PtSnSe (space group Pca2$_1$), P dopant on a Se site (P$_{Se}$), at the defect's most favorable μ limit by ML-r2SCAN with HSE06 band edges (remark: further charges may be stable) -> formation energy with Fermi level in mid gap 0.82 eV
ordered Hf$_{0.25}$Zr$_{0.75}$O$_2$ (space group I$\bar{4}$2m), Lu dopant on a Hf site (Lu$_{Hf}$), at the defect's most favorable μ limit by ML-r2SCAN with HSE06 band edges (remark: further charges may be stable) -> formation energy with Fermi level in mid gap -0.21 eV
TcSn$_3$Bi$_2$Te$_2$Se$_6$ (space group P$\bar{1}$), interstitial H atom (H$_{i}$) by an ML model of the study of a defect (r2SCAN+rVV10, against HSE06's band edges) (remark: further charges may be stable) -> defect's formation energy in mid-gap, under the growth that favours it 1.22 eV
Ag$_2$SrGeTe$_3$S (space group Cm), S vacancy (V$_{S}$), at the defect's most favorable μ limit by ML-r2SCAN+rVV10 with HSE06 band edges (remark: further charges may be stable) -> formation energy with Fermi level in mid gap 1.19 eV
InAlO$_3$ (space group P6$_3$/mmc), Zn dopant on an In site (Zn$_{In}$), at the defect's most favorable μ limit by ML-r2SCAN with HSE06 band edges (remark: further charges may be stable) -> formation energy with Fermi level in mid gap 0.98 eV
Ga$_4$GeO$_8$ (space group C2/m), Sb dopant on a Ge site (Sb$_{Ge}$), at the defect's most favorable μ limit by ML-r2SCAN with HSE06 band edges (remark: further charges may be stable) -> formation energy with Fermi level in mid gap -0.75 eV
ordered In$_{0.5}$Ga$_{0.5}$Sb (space group P$\bar{4}$m2), Se dopant on a Sb site (Se$_{Sb}$), at the defect's most favorable μ limit by ML-r2SCAN+rVV10 with HSE06 band edges (remark: further charges may be stable) -> formation energy with Fermi level in mid gap 0.50 eV
CaGe$_2$O$_5$ (space group Pbam), Ga dopant on a Ge site (Ga$_{Ge}$), at the defect's most favorable μ limit by ML-r2SCAN with HSE06 band edges (remark: further charges may be stable) -> formation energy with Fermi level in mid gap 0.69 eV
ScCr3Bi2SbO15 (space group P-1), interstitial N by an ML model of the study of a defect (r2SCAN, against HSE06's band edges) (remark: further charges may be stable) -> defect's formation energy in mid-gap, under the growth that favours it 3.77 eV
Tl$_3$SbS$_3$ (space group R3m), Br dopant on a S site (Br$_{S}$), at the defect's most favorable μ limit by ML-r2SCAN+rVV10 with HSE06 band edges (remark: further charges may be stable) -> formation energy with Fermi level in mid gap 0.56 eV
CuInHfTe$_2$S (space group Cmcm), Hf vacancy (V$_{Hf}$), at the defect's most favorable μ limit by ML-r2SCAN+rVV10 with HSE06 band edges (remark: further charges may be stable) -> formation energy with Fermi level in mid gap 1.53 eV
Bi$_{14}$Mo$_5$O$_{36}$ (space group C2), native O interstitial (O$_{i}$), at the defect's most favorable μ limit by ML-r2SCAN with HSE06 band edges (remark: further charges may be stable) -> formation energy with Fermi level in mid gap 1.05 eV
TlBGeS3 (space group P21/m), S vacancy, in the growth that favours it most by ML-r2SCAN with HSE06 band edges (remark: further charges may be stable) -> formation energy with Fermi level in mid gap 1.66 eV
In7GaO12 (space group C2/c), Mg on In's site, in the growth that favours it most by ML-r2SCAN with HSE06 band edges (remark: further charges may be stable) -> formation energy with Fermi level in mid gap 1.63 eV
CaSi$_2$S$_5$ (space group C2/m), interstitial H atom (H$_{i}$), at the defect's most favorable μ limit by ML-r2SCAN+rVV10 with HSE06 band edges (remark: further charges may be stable) -> formation energy with Fermi level in mid gap 1.41 eV
CuGaTe$_2$ (space group I$\bar{4}$2d), Ni dopant on a Cu site (Ni$_{Cu}$), at the defect's most favorable μ limit by ML-r2SCAN+rVV10 with HSE06 band edges (remark: further charges may be stable) -> formation energy with Fermi level in mid gap 0.59 eV
ordered Na$_2$Mg$_{0.75}$Hg$_{0.25}$GeSe$_4$ (space group Pmn2$_1$), interstitial H atom (H$_{i}$), at the defect's most favorable μ limit by ML-r2SCAN with HSE06 band edges (remark: further charges may be stable) -> formation energy with Fermi level in mid gap 1.29 eV
ordered Mg$_{0.2}$Cd$_{0.8}$S (space group R3m), In dopant on a Cd site (In$_{Cd}$), at the defect's most favorable μ limit by ML-r2SCAN+rVV10 with HSE06 band edges (remark: further charges may be stable) -> formation energy with Fermi level in mid gap -0.53 eV
BaAgSeF (space group P4/nmm), Ca on Ba's site, in the growth that favours it most by ML-r2SCAN with HSE06 band edges (remark: further charges may be stable) -> formation energy with Fermi level in mid gap 0.45 eV
Bi$_2$Te$_2$Se (space group R$\bar{3}$m), P dopant on a Te site (P$_{Te}$), at the defect's most favorable μ limit by ML-r2SCAN+rVV10 with HSE06 band edges (remark: further charges may be stable) -> formation energy with Fermi level in mid gap 0.74 eV
CsHgS (space group Cmmm), S vacancy (V$_{S}$), at the defect's most favorable μ limit by ML-r2SCAN+rVV10 with HSE06 band edges (remark: further charges may be stable) -> formation energy with Fermi level in mid gap 0.85 eV
Ba4Ti3O10 (space group Fmm2), Ni on Ti's site, in the growth that favours it most by ML-r2SCAN with HSE06 band edges (remark: further charges may be stable) -> formation energy with Fermi level in mid gap 0.16 eV
In4Sn3O12 (space group P-1), interstitial H by an ML model of the study of a defect (r2SCAN, against HSE06's band edges) (remark: further charges may be stable) -> defect's formation energy in mid-gap, under the growth that favours it -0.87 eV
Ca2ZrO4 (space group Pbam), Y on Ca's site, in the growth that favours it most by ML-r2SCAN with HSE06 band edges (remark: further charges may be stable) -> formation energy with Fermi level in mid gap -1.58 eV